Within ML-r²SCAN, Ga3 In2 La1 [P6/mmm] is found to have a bulk modulus of 58 GPa. Within ML-r²SCAN, Br8 Ca1 Cs6 [Fm-3m] is found to have a bulk modulus of 11.7 GPa.